Surrogate-model predictions

[ML-predicted HSE06] 2H-WS2, O on the S site beside an In_W substitution (remark: shallow levels aren't counted): thermodynamic charge transition level (-1/-2) from the valence band = 0.57 eV